| Compound | Symmetry | System | Functional | Remark | Transition level below conduction band (+1/0) [eV] |
|---|---|---|---|---|---|
| Cd₄BSe₄S | I4/m | S(Cd) | ML-DD-RSH-CAM | further charges may be stable | 1.3 |
| Li₃PO₄ | Pmn2₁ | N(O) | ML-HSE06 | further charges may be stable | 6.7 |
| ordered MgSiSb₁.₅P₀.₅ | C2 | Al(Si) | ML-DD-RSH-CAM | further charges may be stable | 1.5 |
| Cd₂OSe | I-42d | F(O) | ML-HSE06 | further charges may be stable | 0.0 |
| ordered In₀.₇₅Al₀.₂₅As | P-43m | As(Al) | ML-DD-RSH-CAM | further charges may be stable | 0.3 |
| BeCa2Se3 | P-3m1 | interstitial Ca | ML-r2SCAN+rVV10 with HSE06 band edges | further charges may be stable | 0.1 |
| YMo₂SbO₉ | C2/c | N(O) | ML-HSE06 | further charges may be stable | 3.2 |
| Ba₃Zn₈Sb₆As₂ | P2₁/c | V(Sb) | ML-HSE06 | further charges may be stable | 0.1 |
| gallium oxide (Ga₂O₃) | C2/m | Be(Ga) | ML-HSE06 | further charges may be stable | 3.5 |
| Y2O2Te | I4/mmm | Fe on Te's site | ML-HSE06 | further charges may be stable | 1.1 |
| indium aluminum nitride (In₂AlN₃) | Cmc2₁ | Sn(In) | ML-HSE06 | further charges may be stable | 0.0 |
| BeSiAs2 | I-42d | As on Si's site | ML-HSE06 | further charges may be stable | 0.5 |
| scandium tungsten oxide (Sc₆WO₁₂) | R-3 | Oᵢ | ML-HSE06 | further charges may be stable | 3.6 |
| AlScN2 | Pna21 | B on N's site | ML-HSE06 | further charges may be stable | 2.8 |
| magnesium hafnium oxide (MgHf₄O₉) | C2/m | O(Hf) | ML-DD-RSH-CAM | further charges may be stable | 5.0 |
| CaY2HfO6 | P63 | La on Ca's site | ML-r2SCAN with HSE06 band edges | further charges may be stable | 0.6 |